Crystal	Symmetry	System	Theory	Remark	Result
amorphous Ni52S33Al15 oxide	-	-	ML-r2SCAN	a learned potential made the glass	zero-frequency dielectric constant 7.7
rhombohedral BaTiO3(11-20)/Cu2ZnGeSe4(101) interface	-	-	ML-r2SCAN+rVV10 with HSE06 band edges	-	valence band step from Cu2ZnGeSe4 to BaTiO3 -2.78 eV
monoclinic Ge3O4(20-1) slab	C2/m	-	ML-RPBE	-	E_ads of OH (RPBE) 1.13 eV
non-crystalline (Ta2O5)0.94(Y2O3)0.06	-	-	ML-r2SCAN	a learned potential made the glass	zero-frequency dielectric constant 19.1
orthorhombic Sr3Ge2Si2	Immm	-	ML-r2SCAN	-	formation enthalpy -0.57 eV atom⁻¹
Na3AsMg2O6	C2/m	-	ML-r2SCAN	-	electron effective mass m* 0.45 m_0
tetragonal ZnSnP2(102) slab	I-42d	-	an ML model of the study of adsorption in HSE06+D4 (starting from r2SCAN's structures)	-	Cl adsorption energy (HSE06+D4) -0.69 eV
rhombohedral Si2O(BO3)2	R-3	-	an ML model of an optimally tuned hybrid	-	predicted VBM–CBM gap 10.27 eV
GaAs/GaAs0.1875Sb0.8125 interface grown on InP(001)	-	-	ML-HSE06+SOC	this method failed a lab check	valence band step from GaAs0.1875Sb0.8125 to GaAs -0.51 eV
amorphous Ti0.7Si0.3Se2 deposited on 4H-SiC	-	-	ML-r2SCAN with hybrid band edges	a learned potential made the glass; this method failed a lab check	ΔEc (Ti0.7Si0.3Se2 minus 4H-SiC) 0.38 eV
Ti4P3/Ge(111) interface	-	-	ML-r2SCAN with HSE06 band edges	this method failed a lab check	Schottky barrier to the conduction band 0.54 eV
monoclinic Al7BN8	Cm	Va_B (q = 0) defect, B-rich	ML-r2SCAN	-	energy of formation 6.56 eV